Ru<sub>3</sub>Ti/a-HfO<sub>2</sub> by ML-r2SCAN (remark: a learned potential made the glass; this method failed a lab check) -> Φ<sub>m</sub>,eff 4.16 eV
Ir3Tl on amorphous SiO2 by ML-r2SCAN (remark: a learned potential made the glass; this method failed a lab check) -> Φ<sub>m</sub>,eff 4.09 eV
LaTa/a-Al<sub>2</sub>O<sub>3</sub>, with 4.5 O/nm² at the interface by ML-r2SCAN (remark: a learned potential made the glass; this method failed a lab check) -> Φ<sub>m</sub>,eff 3.14 eV
W<sub>3</sub>Cd/a-Al<sub>2</sub>O<sub>3</sub> by ML-r2SCAN (remark: a learned potential made the glass; this method failed a lab check) -> Φ<sub>m</sub>,eff 4.03 eV
crystalline V<sub>3</sub>Ta/a-HfO<sub>2</sub>, with 7 O/nm² at the interface by ML-r2SCAN (remark: a learned potential made the glass; this method failed a lab check) -> Φ<sub>m</sub>,eff 4.05 eV
FeTc on amorphous ZrO2 by ML-r2SCAN (remark: a learned potential made the glass; this method failed a lab check) -> Φ<sub>m</sub>,eff 4.28 eV
AuMn/a-Al<sub>2</sub>O<sub>3</sub> by ML-r2SCAN (remark: a learned potential made the glass; this method failed a lab check) -> Φ<sub>m</sub>,eff 4.70 eV
crystalline TiNbC2 on amorphous HfSiO4 with 2 O/nm² between them by ML-r2SCAN (remark: a learned potential made the glass; this method failed a lab check) -> Φ<sub>m</sub>,eff 5.70 eV
crystalline TiZrN<sub>2</sub>/a-Al<sub>2</sub>O<sub>3</sub> by ML-r2SCAN (remark: a learned potential made the glass; this method failed a lab check) -> Φ<sub>m</sub>,eff 3.21 eV
crystalline Pd<sub>3</sub>Ir/a-Al<sub>2</sub>O<sub>3</sub> by ML-r2SCAN (remark: a learned potential made the glass; this method failed a lab check) -> Φ<sub>m</sub>,eff 5.26 eV
CaTi/a-HfO<sub>2</sub> by ML-r2SCAN (remark: a learned potential made the glass; this method failed a lab check) -> Φ<sub>m</sub>,eff 3.27 eV
crystalline MoFe/a-HfO<sub>2</sub>, with 2 O/nm² at the interface by ML-r2SCAN (remark: a learned potential made the glass; this method failed a lab check) -> Φ<sub>m</sub>,eff 4.27 eV
crystalline Ca<sub>3</sub>ScN<sub>4</sub>/a-Al<sub>2</sub>O<sub>3</sub> by ML-r2SCAN (remark: a learned potential made the glass; this method failed a lab check) -> Φ<sub>m</sub>,eff 3.47 eV
largely disordered Ta<sub>3</sub>Ba/a-Al<sub>2</sub>O<sub>3</sub>, with 7 O/nm² at the interface by ML-r2SCAN (remark: a learned potential made the glass; this method failed a lab check) -> Φ<sub>m</sub>,eff 3.00 eV
ReZr/a-ZrO<sub>2</sub> by ML-r2SCAN (remark: a learned potential made the glass; this method failed a lab check) -> Φ<sub>m</sub>,eff 3.71 eV
crystalline Ni<sub>3</sub>NbC<sub>4</sub>/a-Al<sub>2</sub>O<sub>3</sub>, with 7 O/nm² at the interface by ML-r2SCAN (remark: a learned potential made the glass; this method failed a lab check) -> Φ<sub>m</sub>,eff 4.89 eV
AuNb on amorphous HfO2 by ML-r2SCAN (remark: a learned potential made the glass; this method failed a lab check) -> Φ<sub>m</sub>,eff 4.17 eV
MoY/a-SiO<sub>2</sub> by ML-r2SCAN (remark: a learned potential made the glass; this method failed a lab check) -> Φ<sub>m</sub>,eff 3.18 eV
BaPt/a-HfSiO<sub>4</sub>, with 7 O/nm² at the interface by ML-r2SCAN (remark: a learned potential made the glass; this method failed a lab check) -> Φ<sub>m</sub>,eff 3.99 eV
crystalline Tc<sub>3</sub>Zr/a-ZrO<sub>2</sub>, with 2 O/nm² at the interface by ML-r2SCAN (remark: a learned potential made the glass; this method failed a lab check) -> Φ<sub>m</sub>,eff 3.96 eV
crystalline CuPt on amorphous Al2O3 by ML-r2SCAN (remark: a learned potential made the glass; this method failed a lab check) -> Φ<sub>m</sub>,eff 5.27 eV
crystalline Zr<sub>3</sub>TaN<sub>4</sub>/a-ZrO<sub>2</sub> by ML-r2SCAN (remark: a learned potential made the glass; this method failed a lab check) -> Φ<sub>m</sub>,eff 3.73 eV
AgZr/a-HfO<sub>2</sub> by ML-r2SCAN (remark: a learned potential made the glass; this method failed a lab check) -> Φ<sub>m</sub>,eff 3.58 eV
crystalline BaWC<sub>2</sub>/a-Al<sub>2</sub>O<sub>3</sub>, with 7 O/nm² at the interface by ML-r2SCAN (remark: a learned potential made the glass; this method failed a lab check) -> Φ<sub>m</sub>,eff 3.76 eV